Crystal  Symmetry  Functional  Formation energy with spin-orbit coupling [eV/atom]
orthorhombic NpZrSn  #62  ML-r²SCAN  -0.4